Output of a DFT surrogate (not first-principles results):

ML-r2SCAN predicts that RuOCl<sub>3</sub> (space group P2<sub>1</sub>2<sub>1</sub>2<sub>1</sub>, no. 19) has an A^U of 1.26.
ML-r2SCAN gives Al6Ni10Sb2AsRh5 (space group C2/m) a bulk modulus of 185 GPa.
ML-r²SCAN+U gives Hf<sub>2</sub>Mn<sub>3</sub>NiSe<sub>8</sub> (space group Pnma, no. 62) a Debye temperature of 241 K.
ML-r²SCAN+rVV10 gives Cs2O (space group Fm-3m) a ZPE of 20.3 meV atom⁻¹.
ML-r2SCAN gives BaCa<sub>9</sub>La<sub>2</sub>Mg<sub>22</sub>In<sub>12</sub>Rh (space group Immm, no. 71) a resistivity scaling figure of merit ρλ for the best axis of 27.3 ×10⁻¹⁶ Ω m².
ML-r²SCAN shifted to the HSE06 gap predicts that MoBi2O6 (space group C2) has a 589 nm birefringence of 0.117.
ML-r²SCAN+rVV10 predicts that FrCuCl<sub>3</sub> (space group C2/m, no. 12) has an electron DOS mass m<sub>de</sub> of 11.5 mₑ.
ML-r2SCAN gives La<sub>4</sub>Sb<sub>3</sub>As (space group Cmmm, no. 65) an imaginary dielectric function ε<sub>2</sub> (interband only) at 0.75 eV of 10.3.
ML-HSE06 predicts that the (102) surface of Sr5Fe6O2F23 (space group I-42m) (from the bulk band edges) has a CBM depth below vacuum of 4.06 eV.
ML-r²SCAN+U and HSE06 gives AcCrAmO<sub>6</sub> (space group P4<sub>2</sub>nm, no. 102) a maximum shear piezoelectric charge constant of 11.6 pC/N.
ML-r²SCAN+rVV10 and r²SCAN gives BaCa<sub>2</sub>Se<sub>3</sub> (space group P-3m1, no. 164) a hole polaron coupling constant (Froehlich alpha) of 1.84.
ML-r2SCAN predicts that LaAsP (space group Pban, no. 50) has a width of the hyperbolic frequency range of 0.162 eV.